Properties predicted by machine learning for possibly hypothetical materials (not first-principles results).

Sr2CdSnS4 (Pmn2_1), antisite Sn on the Sr sublattice (SnSr), in the growth limit that most favours this defect | ML-r²SCAN with HSE06 band edges (remark: further charges may be stable) | formation energy with Fermi level in mid gap: 0.3 eV
Al6Se7 (P2_1/m), Cl incorporated on the Se sublattice (ClSe), in the growth limit that most favours this defect | ML-r²SCAN+rVV10 with HSE06 band edges (remark: further charges may be stable) | formation energy with Fermi level in mid gap: 0.6 eV
Ba2ScSbO6 (C2/m), Cl incorporated on the O sublattice (ClO), in the growth limit that most favours this defect | ML-r²SCAN with HSE06 band edges (remark: further charges may be stable) | formation energy with Fermi level in mid gap: 2.7 eV
lanthanum sesquioxide (Pccn), La monovacancy (VLa), in the growth limit that most favours this defect | ML-r²SCAN with HSE06 band edges (remark: further charges may be stable) | formation energy with Fermi level in mid gap: 0.9 eV
Sr6ScAl(BO3)6 (R-3), B vacancy, in the growth that favours it most | ML-r²SCAN with HSE06 band edges (remark: further charges may be stable) | formation energy with Fermi level in mid gap: 2.1 eV
SiP (Cmc21), O on P's site, in the growth that favours it most | ML-r²SCAN+rVV10 with HSE06 band edges (remark: further charges may be stable) | formation energy with Fermi level in mid gap: 2.6 eV
Ba3TiS5 (I4/mcm), Y on Ba's site, in the growth that favours it most | ML-r²SCAN+rVV10 with HSE06 band edges (remark: further charges may be stable) | formation energy with Fermi level in mid gap: 0.4 eV
germanium(IV) selenide (Pnma), Ge monovacancy (VGe), in the growth limit that most favours this defect | ML-r²SCAN with HSE06 band edges (remark: further charges may be stable) | formation energy with Fermi level in mid gap: 1.2 eV
Na3Dy5Ag2Se4O6 (R-3m), Dy monovacancy (VDy), in the growth limit that most favours this defect | ML-r²SCAN with HSE06 band edges (remark: further charges may be stable) | formation energy with Fermi level in mid gap: 1.0 eV
magnesium titanium trioxide (R-3), Li incorporated on the Mg sublattice (LiMg), in the growth limit that most favours this defect | ML-r²SCAN with HSE06 band edges (remark: further charges may be stable) | formation energy with Fermi level in mid gap: 0.3 eV
Li16Nb2ON8 (R-3), Tb incorporated on the Li sublattice (TbLi), in the growth limit that most favours this defect | ML-r²SCAN with HSE06 band edges (remark: further charges may be stable) | formation energy with Fermi level in mid gap: 1.2 eV
BaBi(PO4)2 (P-3), La on Ba's site, in the growth that favours it most | ML-r²SCAN with HSE06 band edges (remark: further charges may be stable) | formation energy with Fermi level in mid gap: 0.5 eV